Machine-learning estimates for real and hypothetical materials (not first-principles results).

ML-r²SCAN predicts that MgTiSiO5 (Cc) has a hole effective mass of 3.3 m0. ML-r²SCAN+rVV10 predicts that Fr₂MnTcBr₆ (Fm3̄m, #225) has a hole effective mass of 2.91 m0. ML-r²SCAN+rVV10 gives Na₃SbPbSe₅ (P2/c, #13) a hole effective mass of 0.78 m0. ML-r²SCAN+rVV10 predicts that Ba₃CeZnSe₆ (R3̄c, #167) has a hole effective mass of 2.04 m0. ML-r²SCAN predicts that LaNbRh2Sb2 (Pmn21) has a hole effective mass of 0.89 m0. ML-r²SCAN+rVV10 gives C₈H₈CoN₄O₂S₂ (P2₁/c, #14) a hole effective mass of 9.3 m0. ML-r²SCAN+U gives DyTiFeO₅ (Pbam, #55) a hole effective mass of 5.7 m0. ML-r²SCAN+rVV10 predicts that RbCa₂Br₅ (Immm, #71) has a hole effective mass of 2.60 m0. ML-HSE06 with spin-orbit coupling where it matters, averaged at 300 K, over all directions predicts that Ce₃Hf₄Zr₉Se₃₂ (Pc, #7) has an avg. mh* at the HSE06 level of 0.90 m0. ML-r²SCAN+rVV10 predicts that Si₇SnGe₈Te₂₄ (P3̄, #147) has a hole effective mass of 1.08 m0. ML-r²SCAN+rVV10 predicts that Ca2FeInCl6 (R3) has a hole effective mass of 6.4 m0. an ML model of a calculation of effective masses (r²SCAN on HSE06's structure, without spin-orbit coupling) predicts that HgAl₄O₇ (Pmn2₁, #31) has a direction-averaged hole mass of 4.8 m0.